Q: What does ML-r2SCAN give for a (113)-oriented CuFe surface in P4/mmm, no. 123?
A: The work function Φ is 4.4 eV.

Q: What does ML-PBEsol give for Pd2Co8TmTb in R-3m, no. 166?
A: The electrical resistivity at 300 K is 28 micro-ohm cm.

Q: What does ML-r2SCAN give for Ga3IrTi2 in P63/mmc, no. 194?
A: The bulk modulus B0 is 156 GPa.

Q: What does ML-r2SCAN+rVV10 give for In3CsSb2Te2 in I-4m2, no. 119?
A: The hole effective mass is 0.4 m0.